R-3m SrCN2(01-12) on P63/mmc Na3As(0001) by ML-r2SCAN+rVV10 (remark: this method failed a lab check) → work of separation 0.5 J/m2
InGaAs2 (112) [P-4m2] [zincblende (110)]/IrO2 (110) [P4_2/mnm] junction, fit 3 by ML-r2SCAN+rVV10 (remark: this method failed a lab check) → work of separation 1.9 J/m2